compound & theory & result \\
\hline
LaYO3(100) [Pnma] covered by Li2O(111) [Fm-3m] & ML-r2SCAN+rVV10 with HSE06 band edges & band offset VBM(Li2O) − VBM(LaYO3) 0.67 eV \\
GaAs(110) [F-43m] covered by ZnF2(101) [P4_2/mnm] & ML-r2SCAN+rVV10 with HSE06 band edges & band offset VBM(ZnF2) − VBM(GaAs) -4.54 eV \\